{"compound": "As₄H₂₀B₆P₂O₁₄", "space_group": "#2", "method": "ML-r2SCAN+rVV10", "electron effective mass [m₀]": 2.50}
{"compound": "Os₂VO₄", "space_group": "#227", "system": "neutral Va_V, V-rich growth conditions", "method": "ML-r2SCAN+U", "defect formation enthalpy ΔH_f [eV]": 3.14}
{"compound": "ZnBe₄Se₄S", "space_group": "#4", "method": "ML-r2SCAN+rVV10", "modulus of rigidity (G) [GPa]": 51}
{"compound": "Sr2B2S5", "space_group": "P1", "method": "ML-r2SCAN and r2SCAN+rVV10", "high-frequency dielectric constant": 4.11}
{"compound": "Rh₇In₄S₄", "space_group": "#12", "method": "ML-r²SCAN", "modulus of rigidity (G) [GPa]": 51}
{"compound": "ML molybdenum diselenide contacted by vanadium disulfide", "method": "ML-r2SCAN+rVV10 with HSE06 band edges", "remark": "this method failed a lab check", "Schottky barrier Φ_n [eV]": 1.51}
{"compound": "rhodium (001)/tetragonal zirconia-structured zirconia (001) stack", "method": "ML-r2SCAN+rVV10", "remark": "this method failed a lab check", "ideal work of separation [J/m^2]": 1.77}
{"compound": "titanium aluminide deposited on silicon (110), with segregated S", "method": "ML-r2SCAN with HSE06 band edges", "remark": "this method failed a lab check", "Schottky barrier Φ_n [eV]": 0.31}
{"compound": "Y₂Au₃Mg₃", "space_group": "#160", "system": "neutral Vac_Mg, Mg-rich growth conditions", "method": "ML-r²SCAN", "defect formation enthalpy ΔH_f [eV]": 1.05}
{"compound": "magnesium metasilicate", "space_group": "#2", "method": "ML-r²SCAN", "low-frequency dielectric constant": 6.44}
{"compound": "Ba₂La₂NiAsN₃", "space_group": "#129", "system": "(100) slab", "method": "ML-r²SCAN", "work function φ [eV]": 2.27}
{"compound": "a-SnO₂-In₂O₃-Al₂O₃ (molar ratio 68.4:25:6.6)", "method": "ML-r2SCAN+rVV10", "remark": "a learned potential made the glass", "Young's modulus (Y) [GPa]": 122}
{"compound": "ScNi2Ga on diamond(111)", "method": "ML-r2SCAN with HSE06 band edges", "remark": "this method failed a lab check", "Schottky barrier Φ_n [eV]": 4.07}
{"compound": "Pd₆In₅Bi", "space_group": "#123", "method": "ML-r²SCAN", "electrical resistivity at 300 K [μΩ-cm]": 16.3}
{"compound": "ZrRh₃ deposited on indium phosphide (001)", "method": "ML-r2SCAN with HSE06 band edges", "remark": "this method failed a lab check", "Schottky barrier Φ_n [eV]": 0.38}
{"compound": "Pd₃Sn deposited on diamond (110)", "method": "ML-r2SCAN with HSE06 band edges", "remark": "this method failed a lab check", "Schottky barrier Φ_n [eV]": 4.00}